Rough figures, taken from calculations and perturbed at random.

Question: For Sn in place of Ge or Si at the interface of Ge on Si0.25Ge0.75(001) (1.59×10¹⁴ per cm²) (remark: the alloy is an ordered stand-in), what is the energy relative to the main interface site (in place of Ge, in the first atomic layer of Ge) in approximate r²SCAN? Answer: about -0.01 eV.
Q: What is the approximate HSE06 energy relative to the main interface site (in place of Si, in the second atomic layer of Si0.5Ge0.5) for the Si0.5Ge0.5/Si(110) heterostructure with an interfacial Ge or Si atom replaced by Ga (1.19×10¹⁴ per cm²) (remark: the alloy is an ordered stand-in)? A: 0.02 eV.
Within approximate r2SCAN+rVV10, the work of separation for tetragonal NbAs (101) on a defect chalcopyrite ZnAl2Te4 (100) substrate (remark: this method failed a lab check: work of separation) comes to about 1.6 J/m².
For the transition level above valence band (+4/+2) for the C_N–Ca_Ga center in wurtzite gallium mononitride (remark: C_N–Ca_Ga(+4) may not be converged), the approximate r²SCAN value is 0.4 eV.
The value we adopt for the approximate r2SCAN+rVV10 with HSE06 band edges electron barrier from the lower sheet into the upper of a GaS/WSe2 van der Waals heterostructure is about -0.11 eV.
For S in Au at 600 K, the approximate r²SCAN segregation energy at the deepest site is -0.5 eV.
The value we adopt for the approximate r2SCAN+rVV10 with HSE06 band edges hole barrier from the lower sheet into the upper of SnS on CdI2 (remark: this method failed a lab check: barrier for holes) is -1.7 eV.
Method: approximate r2SCAN with HSE06 band edges; property: hole barrier; structure: the Mg2Cu/c-BN (001) metal-semiconductor junction (remark: this method failed its lab check); value: 3.24 eV.
The table lists the approximate HSE06 binding energy (positive if they attract) (Bi_Ge(+1) + Bi_Ge(+1) → Bi_Ge–Bi_Ge(+2)) for the Bi_Ge–Bi_Ge center in diamond-cubic germanium (Fd-3m, #227) as about -0.4 eV.
The approximate r²SCAN functional places the transition level above valence band (-1/-2) for the Al_Hf–Ti_Hf center in monoclinic hafnium zirconate (Pc, #7, an ordered alloy) (remark: Al_Hf–Ti_Hf can rearrange into a lower defect) at 3.69 eV.
For the F_O–V_O center in sinoite (disilicon dinitride oxide), the approximate HSE06 metastable transition level above valence band (+1/0) is about 5.18 eV.
Question: For hexagonal TaB2 (10-12) on tetragonal SrTiN2 (001) (remark: this method failed a lab check: a barrier's change between two metals on one substrate), what is the hole barrier in approximate r2SCAN+rVV10 with HSE06 band edges? Answer: about 1.42 eV.
